{"compound": "AgCd2GaS4", "space_group": "#121", "method": "ML-DFT-r2SCAN", "piezoelectric stress coefficient e33 maximized over crystal orientation [C/m²]": 0.36}
{"compound": "Be2OSe", "space_group": "#122", "method": "ML-DFT-r2SCAN", "piezoelectric stress coefficient e33 maximized over crystal orientation [C/m²]": 0.39}
{"compound": "TlGa3P4O16", "space_group": "#115", "method": "ML-DFT-r2SCAN", "piezoelectric stress coefficient e33 maximized over crystal orientation [C/m²]": 0.21}
{"compound": "Sr3Cd2Se4O", "space_group": "I4", "method": "ML-r²SCAN+rVV10 and r²SCAN", "piezoelectric stress coefficient e33 maximized over crystal orientation [C/m²]": 0.52}